Machine-learning estimates, not calculations

formula & case & method & remark & result \\
\hline
monoclinic ZrO2 & nearest-neighbour pair of the Be interstitial and the Ta_Zr substitutional defect & ML-HSE06 & - & complex binding energy, Ta_Zr(+1) + Be_i(0) → Ta_Zr–Be_i(+1) 0.25 eV \\
polar orthorhombic HfO2 & diffusing Cu interstitials [-1] & ML-predicted r2SCAN & - & activation energy for migration 1.01 eV \\
hexagonal La2O3 & single Ge atom replacing La with a single Fe interstitial as its nearest neighbour & surrogate HSE06 & shallow levels aren't counted & 0/-1 level relative to the VBM 3.63 eV \\
3C-SiC & Cl on C's site next to Mg on Si's site & ML-HSE06 & - & Fermi-level-dependent binding energy at mid-gap 3.79 eV \\